Estimated by a model fitted to DFT

[ML-estimated r²SCAN+rVV10] hexagonal Hf3Al3C5(0001) on a tetragonal BaTiO3(110) substrate (remark: this method failed a lab check: work of separation): ideal work of separation (W_sep) = 2.19 J/m²
[ML-estimated r²SCAN+rVV10] Zn(0001) on HfO2(110) (polar orthorhombic hafnia structure) (remark: this method failed a lab check: a work of adhesion's change between two substrates): separation work = 1.04 J/m²
[ML-estimated r²SCAN+rVV10] β-Ta2N(0001) on a hexagonal Ti2AlC(0001) substrate: ideal work of separation (W_sep) = 6.37 J/m²
[ML-estimated r²SCAN+rVV10] orthorhombic ZrGe2(001) on a cubic MnSe(100) substrate (remark: this method failed a lab check: work of separation): ideal work of separation (W_sep) = 1.15 J/m²
[ML-estimated r²SCAN+rVV10] hexagonal Tm(0001) on a zircon-type NbBO4(110) substrate (remark: this method failed a lab check: work of separation): ideal work of separation (W_sep) = 3.21 J/m²
[ML-estimated r²SCAN+rVV10] cubic TiC(100) on a cubic YH2(111) substrate: ideal work of separation (W_sep) = 2.31 J/m²
[ML-estimated r²SCAN+rVV10] TiSi2(010) (Fddd) on a cubic LuPd(110) substrate: ideal work of separation (W_sep) = 2.66 J/m²
[ML-estimated r²SCAN+rVV10] hexagonal Sm(0001) on an orthorhombic YGe3(001) substrate: ideal work of separation (W_sep) = 2.36 J/m²
[ML-estimated r²SCAN+rVV10] cubic Sr3SnO(100) on an AlB2-type ThNi2(10-11) substrate: ideal work of separation (W_sep) = 1.68 J/m²
[ML-estimated r²SCAN+rVV10] cubic LaPt2(111) on a B2 ErMg(111) substrate: ideal work of separation (W_sep) = 3.13 J/m²
[ML-estimated r²SCAN+rVV10] monoclinic ZnWO4(010) on a rhombohedral CuGaO2(01-12) substrate: ideal work of separation (W_sep) = 0.59 J/m²
[ML-estimated r²SCAN+rVV10] L21 Co2FeAl(111) on a trigonal ZrTe2(0001) substrate: ideal work of separation (W_sep) = 2.13 J/m²